ML-r²SCAN+rVV10 with HSE06 band edges predicts that Ca(111) on Al2SiO5(101) (andalusite structure) has a Schottky barrier to the conduction band of 1.72 eV. ML-r²SCAN gives Ba7CaYC7 (P31m) a K_0 of 21.6 GPa. ML-BEEF-vdW, on RPBE's structures gives MgNi3(100) surface (Pm-3m) an adsorption energy ΔE_ads of COOH calculated with the BEEF-vdW functional of -1.41 eV. ML-r²SCAN predicts that Nb2Ta2BiB6(011) surface (Immm) has an E_surf of 1.95 J m⁻².